Surrogate-model predictions

C on Si's site next to Fe on C's site in 4H-SiC was studied in surrogate HSE06, where its pair binding energy (C_Si(0) + Fe_C(+1) → C_Si–Fe_C(+1)) equals 2.25 eV.
Within ML-HSE06, F occupying one N site with the Zr-on-Ga substitution as its nearest neighbour in wurtzite GaN is found to have a binding energy (positive if they attract) (F_N(+2) + Zr_Ga(+1) → F_N–Zr_Ga(+3)) of -1.03 eV.
Within surrogate HSE06, the first-neighbour pair formed by an interstitial Cl atom and the Cd-on-Zr substitution in monoclinic ZrO2 is found to have a neutral complex dissociation energy of 2.49 eV.
Within surrogate HSE06, the F_O-Cu_i complex in monoclinic HfO2 (remark: shallow levels aren't counted) is found to have a transition level above valence band (+2/0) of 4.49 eV.
An empty Al lattice site immediately neighbouring a single O interstitial in alpha-Al2O3 in R-3c was studied in estimated HSE06, where its stabilization energy of the pair in v_Al(-2) + O_i(0) → v_Al–O_i(-2) equals 1.87 eV.